Estimates, from a fitted model

Columns: ML-estimated volume per atom [Å³]; ML-estimated modulus of rigidity [GPa]; ML-estimated Debye temperature [K]; ML-estimated heat conductivity [W/(cm K)]
La2Co2Se is 22.3, 27, 230, 0.030
Gd6Pt23Sn (#225) is 17.17, 72, 240, 0.14
FeNbO3.92S0.08 is 11.86, 57, 480, 0.023
MgAg2 is 17.73, 23, 230, 1.9
V6OBr14 is 25.7, 11, 160, 0.015
NaY3F10 is 12.60, 42, 420, 0.025
Li3H4CrO5 is 8.46, 32, 540, 0.024
Ta5B4Fe4 is 11.47, 170, 510, 0.21
Ba3PbCO3F5 is 16.88, 22, 240, 0.011
KNa8Ga3P6 is 23.0, 18, 320, 0.016
NbGeP is 15.77, 100, 500, 0.11
P-1 Rb3PH6C2O8 is 13.13, 9, 260, 0.0075
MnC3BClO3 is 16.29, 13, 310, 0.048
NaFe0.03V0.97Ge2O6 is 11.57, 50, 480, 0.047
C8I3SO2F9 is 17.57, 3.9, 150, 0.011
Cs13In6Ni2As10 is 36.4, 10, 140, 0.0059
K0.8Rb0.2BeH3 (#14) is 13.95, 15, 410, 0.031
RbP2Os2 is 21.0, 37, 240, 0.13
ReF3 (#11) is 14.36, 17, 210, 0.036
Sr2Ga2PH3F18 is 12.37, 16, 300, 0.011
Ta3Fe0.9S5.2Se0.8 is 17.81, 53, 280, 0.031
GdW2 is 19.89, 64, 250, 0.18
KCs2CoCl6 is 29.6, 7.9, 160, 0.0066
Gd2.85Lu0.15Ir5O12 is 12.42, 64, 330, 0.055